MgZn26S27 in F-43m / ML-HSE / predicted band gap: 3.33 eV
RbLiPbO2 in Pbcn / ML-HSE / predicted band gap: 3.56 eV
SrAg2SiSe4 in I222 / ML-GW (G0W0@HSE06) / predicted band gap: 1.44 eV
Zn4Sb5I in Cm / ML-HSE / predicted band gap: 1.14 eV
PdH6C4O4 in P21/m / ML-HSE / predicted band gap: 3.43 eV
GeH8C6O5 in Imm2 / ML-HSE / predicted band gap: 5.41 eV
Ca4SiN4 in P-1 / ML-HSE / predicted band gap: 2.42 eV
Ca5Ni11HgZnP12 in P1 / ML-HSE / predicted band gap: 0.00 eV
RbScS2 in P-3m1 / ML-G0W0 with spin-orbit coupling / predicted band gap: 3.27 eV
CuP2 in Cmc21 / ML-HSE / predicted band gap: 1.01 eV
BTaO3 in R3m / ML-HSE / predicted band gap: 1.68 eV
VWRu4ZnSn in P4/mmm / ML-HSE / predicted band gap: 0.00 eV